Estimated by a model fitted to DFT

{"compound": "HfZrO4", "space_group": "Pc", "system": "B on Hf's site next to interstitial H, an ordered alloy", "method": "ML-estimated HSE06", "binding energy for B_Hf(-1) + H_i(+1) → B_Hf–H_i(0) [eV]": 1.3}
{"compound": "theta-Al2O3", "system": "Lu replacing an Al atom beside Be on the Al site", "method": "ML-estimated HSE06", "complex binding energy, Be_Al(0) + Lu_Al(0) → Be_Al–Lu_Al(0) [eV]": 0.35}
{"compound": "wurtzite GaN", "space_group": "P63mc", "system": "missing N atom paired with a Mn atom at an interstitial site", "method": "ML-HSE06", "complex binding energy, v_N(+1) + Mn_i(+2) → v_N–Mn_i(+3) [eV]": -0.04}
{"compound": "B4 ZnO", "system": "1NN complex of one K atom in place of a host Zn atom with an extra Zn atom between lattice sites", "method": "estimated HSE06", "binding energy of the +1 complex [eV]": 1.73}
{"compound": "low quartz (SiO2)", "system": "Li in place of one Si atom paired with a F_i interstitial", "method": "estimated HSE06", "binding energy associated with Li_Si(-2) + F_i(-1) → Li_Si–F_i(-3) [eV]": -0.54}
{"compound": "cubic GaAs", "system": "Ba on the Ga site next to substitutional Mn on the Ga sublattice", "method": "ML-HSE06", "binding energy (positive if they attract) (Ba_Ga(0) + Mn_Ga(0) → Ba_Ga–Mn_Ga(0)) [eV]": 0.44}
{"compound": "wurtzite AlN", "system": "one I atom in place of a host N atom in the first coordination shell of one C atom in place of a host Al atom", "method": "ML-HSE06", "association energy for C_Al(-3) + I_N(0) → C_Al–I_N(-3) [eV]": 4.82}
{"compound": "4H-SiC", "system": "complex of substitutional bromine on the silicon sublattice and an extra, interstitial nitrogen atom", "method": "surrogate HSE06", "complex binding energy, Br_Si(-1) + N_i(-1) → Br_Si–N_i(-2) [eV]": 0.95}
{"compound": "rutile SnO2", "system": "Nb_Sn-Co_i complex", "method": "estimated HSE06", "reaction energy gain for Nb_Sn(+1) + Co_i(+1) → Nb_Sn–Co_i(+2) [eV]": -0.27}
{"compound": "zinc-blende ZnSe", "system": "nearest-neighbour configuration of the Zn vacancy and substitutional P on the Se site", "method": "ML-predicted HSE06", "binding energy associated with P_Se(-1) + v_Zn(-1) → P_Se–v_Zn(-2) [eV]": 0.03}
{"compound": "monoclinic HfO2", "space_group": "P21/c", "system": "La on Hf's site next to P on Hf's site", "method": "ML-estimated HSE06", "charge-conserving binding energy for La_Hf(0) + P_Hf(+1) → La_Hf–P_Hf(+1) [eV]": 1}
{"compound": "Si-I", "system": "Pt replacing a Si atom beside Ge in place of one Si atom", "method": "ML-HSE06", "energy released by the reaction Ge_Si(0) + Pt_Si(-1) → Ge_Si–Pt_Si(-1) [eV]": 0.01}
{"compound": "cubic Sc2O3", "system": "single C atom replacing O adjacent to substitutional Al on the Sc site", "method": "ML-HSE06", "energy gain upon Al_Sc(0) + C_O(+6) → Al_Sc–C_O(+6) [eV]": 1.33}
{"compound": "diamond-cubic Ge", "system": "substitutional Sb on the Ge site and the Pd_Ge substitutional defect on neighbouring sites", "method": "ML-estimated HSE06", "pair binding energy for a Fermi level at mid-gap [eV]": 0.48}
{"compound": "zinc-blende CdTe", "space_group": "F-43m", "system": "Be_Cd substitution next to an extra, interstitial Be atom", "method": "estimated HSE06", "binding energy (positive if they attract) (Fermi level at the valence band's top) [eV]": 0.22}
{"compound": "β-Si3N4", "system": "single Ca atom replacing Si directly beside Ga on the Si sublattice", "method": "ML-HSE06", "binding energy (positive if they attract) (between neutral defects) [eV]": 0.82}
{"compound": "α-quartz GeO2", "space_group": "P3121", "system": "Mg on Ge's site next to interstitial Li", "method": "ML-estimated HSE06", "binding energy at E_F = mid-gap [eV]": 2.08}
{"compound": "rock-salt MgO", "system": "one Sn atom in place of a host Mg atom and Ca occupying one Mg site on neighbouring sites", "method": "ML-HSE06", "binding energy associated with Ca_Mg(0) + Sn_Mg(0) → Ca_Mg–Sn_Mg(0) [eV]": 0.11}
{"compound": "β-Ga2O3", "system": "interstitial F next to interstitial Ni", "method": "ML-estimated HSE06", "binding energy for all-neutral constituents [eV]": 2.67}
{"compound": "monoclinic ZrO2", "space_group": "P21/c", "system": "substitutional Li on the Zr site immediately neighbouring Si at a site normally held by Zr", "method": "ML-estimated HSE06", "energy lowering upon pairing, Li_Zr(0) + Si_Zr(0) → Li_Zr–Si_Zr(0) [eV]": 1.12}
{"compound": "diamond", "system": "Ni atom at an interstitial site beside Ti replacing a C atom", "method": "ML-predicted HSE06", "reaction energy gain for Ti_C(-1) + Ni_i(-1) → Ti_C–Ni_i(-2) [eV]": 1.53}
{"compound": "InGaZnO4", "space_group": "P2/m", "system": "Zr in place of one Ga atom beside a Sn atom occupying an In site, an ordered alloy", "method": "ML-predicted HSE06", "stabilization energy of the pair in Sn_In(+1) + Zr_Ga(+1) → Sn_In–Zr_Ga(+2) [eV]": -0.23}
{"compound": "zinc-blende AlAs", "system": "C_As-Si_Al pair", "method": "ML-predicted HSE06", "pair binding energy for a Fermi level at the conduction band's bottom [eV]": 0.51}
{"compound": "BN", "space_group": "F-43m", "system": "nearest-neighbour configuration of one Sn atom in place of a host B atom and the Sn-on-B substitution", "method": "surrogate HSE06", "binding energy with pair and constituents neutral [eV]": 1.17}